Estimates for ideal, clean interfaces

Formula, Theory, Remark, Result
TiSb2(112) [I4/mcm] on top of C(0001) [P63/mmc], ML-estimated r²SCAN+rVV10, -, work of interfacial separation 0.39 J/m²
Rh(111) bonded to CaSnO3(001), ML-estimated r²SCAN+rVV10, this method failed a lab check: a work of adhesion's change between two substrates, work of separation (WoS) 1.97 J/m²
FeNi(100) [P4/mmm] on top of NbSe2(0001) [P63/mmc], ML-estimated r²SCAN+rVV10, -, work of interfacial separation 2 J/m²
ZnGa2O4(100) [Fd-3m] on top of AgCoO2(10-10) [P63/mmc], ML-estimated r²SCAN+rVV10, -, work of interfacial separation 1.1 J/m²
Cu3Al(001) [Pmmn] on top of Nb3S4(11-20) [P63/m], ML-estimated r²SCAN+rVV10, -, work of interfacial separation 1.21 J/m²
WSi2(110) [I4/mmm] on top of Cs2Se3(110) [Cmc21], ML-estimated r²SCAN+rVV10, this method failed a lab check: work of separation, work of interfacial separation 1.1 J/m²
Fdd2 Sr3P4(110) on I-42d CdSnP2(100), ML-estimated r²SCAN+rVV10, -, work of interfacial separation 1.01 J/m²
BaTiF6(01-12) [R-3m] on top of K2Se3(010) [Cmc21], ML-estimated r²SCAN+rVV10, -, work of interfacial separation 0.52 J/m²
Cmcm Pd3S(111) on Cmcm ZrSi(001), ML-estimated r²SCAN+rVV10, -, work of interfacial separation 4.06 J/m²
YSi2(11-20) [P6/mmm] on top of Ca3SnO(110) [Pm-3m], ML-estimated r²SCAN+rVV10, this method failed a lab check: work of separation, work of interfacial separation 1.02 J/m²
FePt(101) [P4/mmm] on top of YGe(111) [Cmcm], ML-estimated r²SCAN+rVV10, -, work of interfacial separation 2.76 J/m²
V3Sn(110) [Pm-3n] on top of Pd(100) [Fm-3m], ML-estimated r²SCAN+rVV10, -, work of interfacial separation 5.41 J/m²